Output of a DFT surrogate (not simulated directly):

## amorphous Mo56Y36Sn8
ML-DFT-r2SCAN results
remark: a learned potential made the glass; the modulus is about 15% above a fully relaxed glass's
Young's modulus: 75 GPa

## rubidium potassium sulfide (RbKS) (Pnma), Ba atom occupying a Rb lattice site (Ba_Rb)
ML-DFT-HSE06 results
remark: further charges may be stable
transition level above valence band (+1/0): 3.4 eV

## Cu2Ge3O8 (Cmc21), (130) surface
ML-DFT-r2SCAN results
ionization energy: 6.7 eV

## lithium vanadium phosphide (Li4VP) (Cmcm)
ML-DFT-r2SCAN results
shear modulus: 28 GPa